Machine-learning estimates, not calculations

Cs2TeBr6(100)/NaHoS2(10-14) stack by ML-predicted r²SCAN+rVV10 → work of separation 0.25 J/m²